Within ML-HSE, Sr3Al2S6 in C2/c is found to have an electronic part of the polarisability (αel) of 33 Å³ per formula unit.
Within ML-PBEsol+U, La9Mo3As10O33 in P21 is found to have an electronic part of the polarisability (αel) of 83 Å³ per formula unit.
Within ML-HSE, KPuMn2Si4H2O14 in P2 is found to have an electronic part of the polarisability (αel) of 28 Å³ per formula unit.
ZnO(OH) in Pnma was studied in ML-r²SCAN+U and HSE06, where its electronic part of the polarisability (αel) equals 3.7 Å³ per formula unit.
Within ML-r²SCAN, Y2SiBi2O8 in R-3 is found to have an electronic part of the polarisability (αel) of 23 Å³ per formula unit.
Within ML-r²SCAN and HSE06, RaIr4S8 in C2/m is found to have an electronic part of the polarisability (αel) of 44 Å³ per formula unit.
Rb6Mn2CrWO16 in P-1 was studied in ML-HSE, where its electronic part of the polarisability (αel) equals 41 Å³ per formula unit.
Within ML-HSE, GeSeO in Ima2 is found to have an electronic part of the polarisability (αel) of 8 Å³ per formula unit.